Approximate values from a learned model (not calculations)

Calculations on a N-for-Se substitution in SnCuNaTeSe in Pnma with an ML model of the study of a defect (r²SCAN+rVV10, against HSE06's band edges) (remark: further charges may be stable) yield a defect's formation energy in mid-gap, under the growth that favours it of 2.31 eV. Calculations on a Ti-for-Al substitution in Al2CS in I-42d with an ML model of the study of a defect (r²SCAN, against HSE06's band edges) (remark: further charges may be stable) yield a defect's formation energy in mid-gap, under the growth that favours it of 1.97 eV. With an ML model of the study of a defect (r²SCAN, against HSE06's band edges), we obtain for H at an interstitial site in AlBiO3 in C2/m (remark: further charges may be stable) a defect's formation energy in mid-gap, under the growth that favours it of 0.26 eV. Calculations on a native Cd interstitial in HgCd6Zn2Se9 in I-4m2 (in the growth environment that most promotes this defect) with ML-r²SCAN+rVV10 with HSE06 band edges (remark: further charges may be stable) yield a formation energy with Fermi level in mid gap of 1.23 eV.